Crystal, Space group, System, Theory, Remark, Result
Mo2MnFeB3, Cmcm, -, ML-r²SCAN, -, bulk modulus B0 261 GPa
tetragonal Sc4CuGa3, #83, -, ML-r²SCAN, -, bulk modulus B0 87 GPa
tetragonal Hf15Sc2PaC4N12, #119, -, ML-r²SCAN, -, E_form -1.70 eV/atom
(110)-oriented tetragonal La4SiNi2O10 surface, #133, -, an ML model of the study of adsorption in HSE06 (starting from r2SCAN's structures), -, CO adsorption energy (HSE06) -0.89 eV
orthorhombic La2PdS5, #62, -, ML-DD-RSH-CAM, -, predicted energy band gap 1.01 eV
rhombohedral RbNpI6, #148, -, ML-r2SCAN+rVV10, without LO-TO splitting, ω_max(Γ) 157 1/cm
tetragonal HgBe3Te4, #121, carriers: both, "ML-HSE06 with spin-orbit coupling where it matters, averaged at 300 K", -, average hole effective mass (HSE06) 0.41 m₀
C-terminated tungsten carbide-type WC(0001)/Sc(0001) interface, -, -, ML-r2SCAN+rVV10, this method failed a lab check, W_sep 6.26 J m⁻²
trigonal Ba2Y5Ir2W2O5, #156, -, ML-r²SCAN, -, predicted energy band gap 0.00 eV
junction between Al0.4375Ga0.5625As0.3125P0.6875 and Al0.1875Ga0.8125As0.125P0.875 on GaAs(001), -, -, ML-HSE06 + spin-orbit coupling, this method failed a lab check, CBO (second layer relative to the first layer) -0.01 eV
trigonal GaGe4As, #156, "Ge vacancy (VGe), under the most favorable growth conditions for the defect", ML-r2SCAN with HSE06 band edges, further charges may be stable, energy of defect formation with the Fermi level at the gap centre 2.14 eV
a-HfSiO4 covered by AuCr, -, -, ML-r²SCAN, a learned potential made the glass; this method failed a lab check, gate electrode EWF 4.55 eV